# Estimates from a network trained on simulations for possibly hypothetical materials

* In0.1875Ga0.8125As/AlAs0.8125P0.1875 on GaAs(001): ML-HSE06 + spin-orbit coupling (remark: this method failed a lab check) electron barrier from the first layer into the second 0.20 eV
* Na2B2PtO6 (space group C2/m, #12): ML-r2SCAN mean electron mass 2.53 electron masses
* Cmcm LaRh(010) on P-1 HfZrO4(001) [baddeleyite (001)]: ML-r²SCAN+rVV10 with HSE06 band edges (remark: this method failed a lab check) electron barrier 0.98 eV
* monolayer PdS2 on RhTe2: ML-r²SCAN+rVV10 with HSE06 band edges (remark: this method failed a lab check) electron barrier 0.96 eV